Estimated by a model fitted to DFT

{"formula": "polar orthorhombic hafnia", "sg": "Pca21, No. 29", "case": "Si-Mn pair (Si_{Hf}–Mn_{Hf})", "xc": "estimated hybrid DFT (HSE06)", "remark": "shallow levels aren't counted", "(4−/3−) charge transition level above the VBM [eV]": 5.47}
{"formula": "HfZrO4", "sg": "Pc", "case": "vacancy of Zr next to interstitial N, an ordered alloy", "xc": "estimated hybrid DFT (HSE06)", "remark": "shallow levels aren't counted", "(−/+) charge transition level above the VBM [eV]": 1.97}